| crystal | method | remark | CBO (β-Al<sub>0.75</sub>Ga<sub>1.25</sub>O<sub>3</sub> relative to β-Al<sub>0.25</sub>In<sub>0.25</sub>Ga<sub>1.5</sub>O<sub>3</sub>) [eV] |
|---|---|---|---|
| β-Al0.25In0.25Ga1.5O3/β-Al0.75Ga1.25O3 on β-Al0.5In0.25Ga1.25O3(010) | an ML model of a dielectric-dependent hybrid+SOC | this method failed a lab check | 0.75 |